Compound & Space group & Theory & L* value \\
\hline
Zr$_{3}$Zn$_{3}$N & Fd$\bar{3}$m & ML-DFT (r2SCAN) & 75 \\
FeCoAg & I4mm & ML-DFT (r2SCAN) & 80 \\
HfNbPd2 & P4/mmm & ML-DFT (r2SCAN) & 81 \\
Mg$_{2}$Au$_{3}$Al$_{2}$ & C2/m & ML-DFT (r2SCAN) & 84 \\
CaZrSb$_{2}$ & R3 & ML-DFT (r2SCAN) & 66 \\
Zr6Ga2B & P-62m & ML-DFT (r2SCAN) & 78 \\
Zr$_{4}$Ta$_{4}$Ga$_{3}$Si$_{3}$Ge$_{2}$ & P4/mmm & ML-DFT (r2SCAN) & 76 \\
Se$_{2}$MgNi$_{2}$ & Immm & ML-DFT (r2SCAN) & 67 \\
V$_{2}$Al$_{3}$Zn & I4$_{1}$/amd & ML-DFT (r2SCAN) & 77 \\
Ca$_{4}$La$_{6}$ScTe$_{11}$ & Pm & ML-r2SCAN+rVV10 & 47 \\
Pd$_{6}$AuCo$_{2}$ & Fmmm & ML-DFT (r2SCAN) & 85 \\
La$_{6}$RuIr$_{2}$Pt & R3 & ML-DFT (r2SCAN) & 74 \\
CaAg4Ti3 & R-3m & ML-DFT (r2SCAN) & 78 \\
HfNi$_{11}$P & C2/m & ML-DFT (r2SCAN) & 82 \\
Sr$_{2}$MgSn$_{6}$ & P$\bar{3}$m1 & ML-DFT (r2SCAN) & 83 \\
Zr$_{2}$RhPt$_{3}$Ge$_{4}$ & P1 & ML-DFT (r2SCAN) & 77 \\
RhGeSb & I4$_{1}$32 & ML-DFT (r2SCAN) & 77 \\
ordered SrMg$_{0.5}$Zn$_{0.5}$ & P4/mmm & ML-DFT (r2SCAN) & 81 \\
Ti$_{4}$Ni$_{5}$Cu & P4/mmm & ML-DFT (r2SCAN) & 74 \\
Zr2Pt & Pnma & ML-DFT (r2SCAN) & 76 \\
WPd$_{5}$Ag$_{2}$ & I4/mmm & ML-DFT (r2SCAN) & 84 \\
Cu$_{2}$CoGe & I4/mmm & ML-DFT (r2SCAN) & 81 \\
La$_{3}$Mg$_{8}$Sn$_{4}$ & P$\bar{3}$ & ML-DFT (r2SCAN) & 79 \\
Mg$_{5}$In$_{6}$Al & Immm & ML-DFT (r2SCAN) & 94 \\